{"compound": "AuV4C3", "space_group": "#194", "method": "ML-r²SCAN", "shear modulus [GPa]": 124}